Values estimated by a neural network for known or invented materials.

CuPt2 (space group No. 166)
functional: ML-DFT (r2SCAN)
plasma energy ħω_p: 7.32 eV

Ca2Y15Al4Zn6Ag (space group No. 25)
functional: ML-DFT (r2SCAN)
plasma energy ħω_p: 1.72 eV

Ta2Rh3Pd3 (space group No. 47)
functional: ML-DFT (r2SCAN)
plasma energy ħω_p: 3.80 eV

CoNi8 (space group I4/mmm)
functional: ML-r²SCAN, from the Fermi surface
⟨ħω_p⟩: 6.56 eV

Ni5PdAl6 (space group No. 65)
functional: ML-DFT (r2SCAN)
plasma energy ħω_p: 6.68 eV

ScPdAuAl (space group No. 216)
functional: ML-DFT (r2SCAN)
plasma energy ħω_p: 6.02 eV

Y2IrZn3 (space group No. 8)
functional: ML-DFT (r2SCAN)
plasma energy ħω_p: 3.62 eV

Hf2Pt3Zn2 (space group C2/m)
functional: ML-DFT (r2SCAN)
plasma energy ħω_p: 3.78 eV